# Neural-network predictions for real and hypothetical materials

Cs4Tc2OCl10 (I4/mmm); ML-r2SCAN+rVV10; mdh* 8.8 m_0
calcium zirconium chromium nitride (Ca3Zr3CrN8) (R-3m, #166); ML-r2SCAN meta-GGA; mdh* 1.43 m_0
mascagnite (ammonium sulphate); ML-r2SCAN+rVV10; mdh* 15.3 m_0
Sn(PO4)F (Pnma, #62); ML-r2SCAN meta-GGA; mdh* 5.5 m_0
C12H14BrLiN2 (P-1, #2); ML-r2SCAN+rVV10; mdh* 10.9 m_0
InSiSnBiO7 (Cmc21); ML-r2SCAN meta-GGA; mdh* 5.6 m_0
potassium sodium silver bromide (KNaAgBr3) (P21/m, #11); ML-r2SCAN+rVV10; mdh* 4.8 m_0
rubidium potassium barium chloride (RbK2BaCl5) (Immm, #71); ML-r2SCAN+rVV10; mdh* 7.6 m_0
CuTeSeBr (P21/c, #14); ML-r2SCAN+rVV10; mdh* 4.0 m_0
Sr3TeSe2 (Immm); ML-r2SCAN+rVV10; mdh* 1.00 m_0
rubidium bismuth indium sulfide (Rb3Bi2InS6) (C2/m, #12); ML-r2SCAN meta-GGA; mdh* 5.6 m_0
AsCl7 (Pnma); ML-r2SCAN+rVV10; mdh* 7.4 m_0
H2SO4 (Cmcm); ML-r2SCAN meta-GGA; mdh* 8.8 m_0
rubidium titanium fluoride (RbTiF5) (Imma, #74); ML-r2SCAN meta-GGA; mdh* 11.6 m_0
rubidium potassium rhenium oxide (RbK4ReO6) (C2/m, #12); ML-r2SCAN meta-GGA; mdh* 16.2 m_0
Rb2CeSb2S6 (C222, #21); ML-r2SCAN+rVV10; mdh* 2.24 m_0
HfSeS (P21/m, #11); ML-r2SCAN meta-GGA; mdh* 0.98 m_0
C6H12F2GeSe2 (Cmc21, #36); ML-r2SCAN+rVV10; mdh* 4.8 m_0
Bi2TeS2 (R-3m, #166); ML-r2SCAN+rVV10; mdh* 2.65 m_0
C4H6B12Cs2I12N2 (C2/m, #12); ML-r2SCAN+rVV10; mdh* 3.54 m_0
calcium nickel sulfide (CaNiS2) (R3m, #160); ML-r2SCAN meta-GGA; mdh* 3.22 m_0
TlAgAs2S4 (R-3m, #166); ML-r2SCAN+rVV10; mdh* 2.28 m_0
Si9Se8 (P1, #1); ML-r2SCAN meta-GGA; mdh* 2.00 m_0
SrGeF6 (C2/m); ML-r2SCAN meta-GGA; mdh* 7.4 m_0